Estimated by a model fitted to DFT

surrogate HSE gives C on O's site next to N on O's site in rutile GeO2 [P42/mnm] (remark: shallow levels aren't counted) an Ec − ε(0/−1) of 0.92 eV.